Machine-learning estimates for materials that may not exist (not first-principles results):

[ML-r2SCAN] Cr10Ca3Sr2S20 in C2/m, No. 12: formation energy from the elements = -1.43 eV atom⁻¹
[ML-r2SCAN] Zr2Ge3Bi7Te3 in Pc, No. 7: estimated bandgap energy = 0.00 eV
[ML-HSE06] amorphous Si53Al47 oxynitride with 22% N (remark: a learned potential made the glass): estimated bandgap with tail states = 4.63 eV
[ML-r2SCAN+rVV10] 2L-RhTeCl (remark: this method failed a lab check): interfacial work of separation = 0.290 J m⁻²